Estimates for ideal, clean interfaces

Task: estimate the estimated r2SCAN+rVV10 result for W(110) bonded to ScPO4(100) (remark: this method failed a lab check: a work of adhesion's change between two substrates).
Answer: work of separation W_sep 1.01 J m⁻²

Task: estimate the estimated r2SCAN+rVV10 result for Pm-3m HoRh(100) on Pm-3n V3Sb(110).
Answer: work of separation W_sep 4.97 J m⁻²